Note: every value here is a machine-learned estimate of the named method's result; none was calculated or measured. Some random noise has been added.

According to estimated HSE, the binding energy of the complex (positive = bound) for neutral defects for the complex formed by a substitutional carbon impurity at the silicon site and a substitutional tungsten impurity at the silicon site in zinc-blende GeSi (F-43m, ordered alloy phase) equals 0.23 eV.
We consider Ni on Si's site next to Re on Ge's site in zinc-blende SiGe (F-43m, an ordered alloy), for which the estimated HSE binding energy (positive if they attract) (between neutral defects) is about 0.76 eV.
This section concerns Al at an interstitial site held at the ZnV complex in diamond-cubic Ge (Fd-3m), whose trapping energy (energy released when the neutral cluster binds one more neutral interstitial) in estimated HSE is 4.7 eV.
We consider the complex formed when interstitial Ni joins a monovacancy with four Be substituted in its first shell in diamond-cubic Ge (Fd-3m), for which the estimated HSE attachment energy (one extra neutral interstitial joining a neutral cluster, positive if bound) is 1.5 eV.
In estimated HSE, the binding energy Eb (positive = bound) for neutral pair from neutral constituents associated with interstitial Cu next to interstitial N in diamond cubic Si (Fd-3m) is 1.89 eV.
The short answer is that the estimated HSE interstitial-to-cluster binding energy for the defect in Si-I made by adding Ti at an interstitial site to a vacancy decorated with three As on adjacent substitutional sites (remark: all defects neutral) is about 2.10 eV.
Density functional theory with estimated HSE puts the binding energy E_b for neutral defects (energy cost of separating the pair) for the Cl interstitial next to the Ta interstitial in diamond-cubic germanium (Fd-3m, No. 227) at about 0.6 eV.
